Surrogate-model predictions

Calculations on barium molybdate (001) on copper tantalum selenide (100) with ML-r2SCAN+rVV10 yield a work of separation of 0.6 J/m². With ML-r2SCAN+rVV10, we obtain for Zr2InN (0001) on Al5C3N (0001) (remark: this method failed a lab check: work of separation) a work of separation of 3.31 J/m².